Source of all values: a machine-learned model estimating the named method's output, not calculations or measurements. Some random noise has been added.

Estimated defect-pair binding energy (all species neutral, positive for attraction) for a defect pair in SiGe, ordered as zinc blende (the real alloy is random) with substitutional La on the Ge site next to the W_Ge substitutional defect (ML-predicted HSE06): 1.2 eV.
ML-predicted HSE06 | silicon containing S at an interstitial site attached to a vacant site bordered by four Zn in substitutional positions | incremental binding energy (separate cluster and interstitial minus the combined complex, all neutral) | 4.74 eV
For the pair binding energy (energy of the isolated neutral defects minus that of the neutral pair) for substitutional As on the Si site with Br occupying one Si site as its nearest neighbour in SiGe, the ML-predicted HSE06 value is 1.1 eV.
Q: What is the ML-predicted HSE06 total binding energy (energy released on assembling the neutral cluster from isolated neutral defects) for a vacant site bordered by one P and two Zn in substitutional positions in Si (Fd-3m)? A: 5.0 eV.
The ML-predicted HSE06 result for the stepwise interstitial binding energy of interstitial Ni bound to the dopant-decorated vacancy Ga3V in Si (remark: all defects neutral) is 2.08 eV.
ML-predicted HSE06 | a pair of adjacent defects in Si (Fd-3m) comprising substitutional Mg on the Si site and a vacant lattice site | pair stabilization energy (energy saved by combining two neutral defects into a neutral complex) | 2.73 eV
Going by ML-predicted HSE06, the neutral-pair binding energy (positive when the pair is more stable than its separate neutral parts) for a complex of a single Ru atom replacing Ge and substitutional In on the Ge site at nearest-neighbour separation in SiGe, ordered as zinc blende (the real alloy is random) should be 0.0 eV.
Entry for one N atom in an interstitial position and the vanadium interstitial in adjacent positions in the SiGe lattice: ML-predicted HSE06 defect-pair binding energy (all species neutral, positive for attraction) = 2.4 eV.
ML-predicted HSE06 puts the total complex binding energy (summed formation energies of the neutral constituents minus that of the neutral cluster) for the dopant-decorated vacancy C2SiV in Ge at about 0.5 eV.
We consider Co occupying one Si site with one Sr atom in place of a host Ge atom as its nearest neighbour in SiGe (F-43m) (remark: all defects neutral), for which the ML-predicted HSE06 pairwise binding energy is 1.64 eV.
When Zn occupying one Ge site immediately neighbouring one Ni atom in an interstitial position in SiGe (F-43m) is treated with ML-predicted HSE06, the complex binding energy (sum of the two neutral formation energies minus that of the neutral pair) is 1.3 eV.
Modelling the Li interstitial added to the Zn2V cluster in Ge (remark: all defects neutral) with ML-predicted HSE06, one finds that the interstitial-to-cluster binding energy is about 1.9 eV.
Note that the ML-predicted HSE06 neutral-interstitial binding energy for the complex formed when the Ti interstitial joins the dopant-decorated vacancy Bi4V in Si (Fd-3m) is 0.5 eV.
For one Zr atom in an interstitial position in the first coordination shell of Ca on the Ge sublattice in SiGe (F-43m) (remark: all defects neutral), ML-predicted HSE06 gives the binding energy as 2.8 eV.
Going by ML-predicted HSE06, the trap binding energy (last interstitial only, all species neutral, positive if trapped) for the defect in silicon made by adding the F interstitial to a vacancy decorated with three Ge on adjacent substitutional sites should be about 2.8 eV.
The ML-predicted HSE06 result for the pair binding energy (neutral charge states, negative if unbound) of the Cu interstitial next to the H interstitial in SiGe, ordered as zinc blende (the real alloy is random) is 1.2 eV.
In ML-predicted HSE06, the binding energy (neutral pair relative to its separate neutral parts, positive if bound) associated with a single Re atom replacing Ge and the Ni_Si substitutional defect side by side in SiGe, ordered as zinc blende (the real alloy is random) is 0.7 eV.
Result for the 1NN complex of substitutional Y on the Si site with a single C interstitial in SiGe (remark: all defects neutral), ML-predicted HSE06 level, binding energy: 1.9 eV.
